{"formula": "TiAl(101) on KBr(001) (rock salt structure)", "xc": "ML-r2SCAN+rVV10", "remark": "this method failed a lab check", "work of separation [J/m²]": 0.38}
{"formula": "a-Te-Bi-Sb (22 at.% Bi and 11 at.% Sb, balance Te)", "xc": "ML-DFT (r2SCAN)", "remark": "a learned potential made the glass", "static dielectric constant": 39.7}
{"formula": "Ni3Ta2O8", "sg": "Cmce", "case": "(130) slab", "xc": "ML-r2SCAN+rVV10", "surface energy [J/m²]": 1.38}
{"formula": "amorphous zirconium yttrium silicon oxide (Y/(Zr+Y+Si) = 0.35, Si/(Zr+Y+Si) = 0.05)", "xc": "ML-r2SCAN+rVV10", "remark": "a learned potential made the glass", "density [g/cm³]": 5.27}
{"formula": "silver ferrite", "sg": "R-3m", "xc": "ML-DFT (r2SCAN)", "mean linear thermal expansion at 300 K [ppm/K]": 7.4}
{"formula": "amorphous niobium yttrium zirconium oxide (Y/(Nb+Y+Zr) = 0.34, Zr/(Nb+Y+Zr) = 0.28)", "xc": "ML-r2SCAN with HSE06's shift", "remark": "a learned potential made the glass; this method failed a lab check", "predicted Tauc gap [eV]": 4.47}
{"formula": "Mg6Rh2Cu", "sg": "P-3m1", "xc": "ML-DFT (r2SCAN)", "plasma frequency [eV]": 5.47}
{"formula": "Mg3P2(110) on top of GaPO4(10-12)", "xc": "ML-r2SCAN+rVV10 with HSE06 band edges", "valence offset (film less substrate) [eV]": 3.57}
{"formula": "Sc2Cu2Si", "sg": "R-3m", "case": "(0001) slab", "xc": "ML-DFT (r2SCAN)", "adsorption energy of H by r2SCAN [eV]": -0.67}
{"formula": "Zn8Ga10Cu5As4Au7", "sg": "C2/m", "xc": "ML-DFT (r2SCAN)", "predicted band gap [eV]": 0.00}
{"formula": "AgBa4B10O18ClF2", "sg": "P21/c", "xc": "ML-DFT (r2SCAN)", "electronic permittivity by r2SCAN": 2.83}
{"formula": "rhombohedral Ga2O3(0001) on top of CuGaS2(110)", "xc": "ML-r2SCAN+rVV10 with HSE06 band edges", "valence offset (film less substrate) [eV]": -2.52}